ML estimates (not calculations).

Mo2H35C17N9O10 (Aem2) by ML-r2SCAN meta-GGA → bandgap (r2SCAN, SOC not included) 2.69 eV
Sr3AlO4F (Pnma, #62) by ML-r2SCAN meta-GGA → energy spacing of the two uppermost valence bands 0.000 eV